crystal & space group & method & plasma frequency [eV] \\
\hline
Ca6Sr12Ba & R-3, #148 & ML-r2SCAN & 1.65 \\